Surrogate-model predictions

NiSi(001) [Pnma]/Pd₃Te₂(021) [Cmcm] by ML-r2SCAN+rVV10 => work of separation 2.5 J/m²
CuPd(110)/V-terminated A15-structured V₃Si(001) interface by ML-r2SCAN+rVV10 (remark: this method has passed no lab check, and failed one on pairs that react) => work of separation 3.9 J/m²
V₃B₄(001) [Immm]/LaSe(100) [Fm-3m] by ML-r2SCAN+rVV10 => work of separation 2.1 J/m²
LaSeF(0001) [P6₃/mmc]/PrCuS₂(001) [P2₁/c] by ML-r2SCAN+rVV10 => work of separation 1 J/m²
Fm-3m Cu(110) on C2/c SrAl4O7(110) by ML-r2SCAN+rVV10 (remark: this method failed a lab check: work of separation) => work of separation 1.4 J/m²
Pd₄S(110) [P-42₁c]/YMg(110) [Pm-3m] by ML-r2SCAN+rVV10 => work of separation 4 J/m²
Pt₃Ge₂(101) [Pnma]/LuRh₂(100) [Fd-3m] by ML-r2SCAN+rVV10 => work of separation 3.4 J/m²
ZrTe(10-11) [P-6m2]/Cr₂O₃(01-12) [R-3c] by ML-r2SCAN+rVV10 (remark: this method failed a lab check: work of separation) => work of separation 2.9 J/m²
LaMg₃(100) [Fm-3m]/NbGa₃(001) [I4/mmm] by ML-r2SCAN+rVV10 => work of separation 2.3 J/m²
TiSe₂(0001) [P-3m1]/CrO₂(110) [P4₂/mnm] by ML-r2SCAN+rVV10 => work of separation 0.7 J/m²
P4/mbm Mo3B2(201) on P-62m SrAs(10-10) by ML-r2SCAN+rVV10 (remark: this method failed a lab check: work of separation) => work of separation 2.4 J/m²
Pa-3 PdAs2(100) on Pnma NiSi(111) by ML-r2SCAN+rVV10 => work of separation 2.2 J/m²
V₂GaC(0001) [P6₃/mmc]/Mo₃Ga(100) [Pm-3n] by ML-r2SCAN+rVV10 => work of separation 5.2 J/m²
Tm(10-10) [P6₃/mmc]/TiW(100) [Fd-3m] [bcc (100)] by ML-r2SCAN+rVV10 => work of separation 3 J/m²
Im-3m Li(100) on P4/mmm MnPt(001) by ML-r2SCAN+rVV10 => work of separation 2.8 J/m²
Pnma PdSi(101) on P63/m Nb3S4(11-20) by ML-r2SCAN+rVV10 => work of separation 1.3 J/m²
Zr₅Si₃(10-10) [P6₃/mcm]/Hf₅Si₃(10-10) [P6₃/mcm] by ML-r2SCAN+rVV10 => work of separation 5 J/m²
I4/mcm V5Si3(101) on Fm-3m ScB12(111) by ML-r2SCAN+rVV10 => work of separation 5.1 J/m²
R-3c Ni3C(10-14) on Fm-3m KH(110) by ML-r2SCAN+rVV10 (remark: this method failed a lab check: work of separation) => work of separation 1.5 J/m²
Cmcm Nb2B3(010) on Cmc21 BaZnF4(010) by ML-r2SCAN+rVV10 (remark: this method failed a lab check: work of separation) => work of separation 0.7 J/m²
SnO₂(100) [P4₂/mnm]/Ba₃V₂O₈(01-12) [R-3m] by ML-r2SCAN+rVV10 => work of separation 1.1 J/m²
Au(110) [Fm-3m]/LaPb₃(100) [Pm-3m] by ML-r2SCAN+rVV10 => work of separation 2.2 J/m²
Mo₃Ga(111) [Pm-3n]/Nb(100) [Im-3m] by ML-r2SCAN+rVV10 => work of separation 4.8 J/m²
PtAl(110) [P2₁3]/AlP(110) [F-43m] by ML-r2SCAN+rVV10 (remark: this method failed a lab check: work of separation) => work of separation 2.1 J/m²